The following values are all machine-learning estimates of the named functional's results, rather than calculations or measurements. Some random noise has been added.

What does estimated HSE06 give for the binding energy (positive if they attract) (between neutral defects) of an antimony-on-gallium substitution next to a silicon-on-gallium substitution (SbGa–SiGa) in beta-Ga2O3 (C2/m, no. 12)? about -0.5 eV.
Method: estimated HSE06; property: association energy (isolated defects minus complex) for neutral defects; structure: S on the O site next to Au at an interstitial site in beta-Ga2O3; value: -0.2 eV.
In this work, the pairing energy (energy released on pairing) for neutral pair from neutral constituents for the (Ba(Ti)–Sc(i)) defect complex in rutile TiO2 (No. 136) at the estimated HSE06 level is about 4.9 eV.
Applied to the S(As)–Au(Ga) pair in CuAu-I ordered In0.5Ga0.5As (P-4m2, modeled as an ordered alloy), estimated HSE06 gives the binding energy (positive if they attract) (between neutral defects) as about 1.3 eV.
The estimated HSE06 number for the binding energy (positive if they attract) (between neutral defects) of a nearest-neighbor As_O–Si_O pair in tetragonal SrTiO3 is about 1.67 eV.
The estimated HSE06 prediction for the complex binding energy (neutral pair from neutral constituents, > 0 is attractive) of Mn on Ga's site next to Mn on Zn's site in InGaZnO4 (P2/m, an ordered alloy) is 0.5 eV.
For the Hf–Pd complex (Hf_i–Pd_i) in wurtzite AlN (#186), the binding energy of the complex (> 0 is attractive) for neutral defects expected from estimated HSE06 is 2.3 eV.
